# Properties predicted by machine learning for possibly hypothetical materials

ML-hybrid DFT (HSE06) run on Ba2InTaO6 (barium indium tantalate) in Fm-3m, No. 225 finished: ε∞ = 4.1
ML-r2SCAN+rVV10 with HSE06 band edges run on cubic Ba2MgWO6(111)/2H-AgAlO2(11-20) junction finished: barrier height for holes going from Ba2MgWO6 to AgAlO2 = -0.6 eV
ML-r2SCAN with HSE06's shift run on amorphous Ge48In10S33Se9 (remark: a learned potential made the glass; this method failed a lab check) finished: estimated Tauc gap energy ET = 0.6 eV
ML-r2SCAN+rVV10 run on cubic YN(100) on top of monoclinic ZrO2(110) (remark: this method failed a lab check) finished: work of separation (WoS) = 1.5 J m-2
ML-DFT (r2SCAN) run on amorphous 66.1In2O3–12.5Al2O3–21.4ZnO (mol%) (remark: a learned potential made the glass) finished: dielectric constant κ (static) = 15
ML-r2SCAN+D3 run on amorphous As35Sb6Te59 (remark: a learned potential made the glass) finished: energy of formation (E_form) = 0.1 eV per atom
ML-DFT (r2SCAN) run on Ge6 La4 Pt1 Rh6 in P21, No. 4 finished: K0 = 127 GPa
ML-hybrid DFT (HSE06) run on Ba3 O12 Sr1 W2 Zn2 in R3m, No. 160, Cu_Zn (remark: further charges may be stable) finished: (+/0) thermodynamic transition level above the valence band edge = 1.4 eV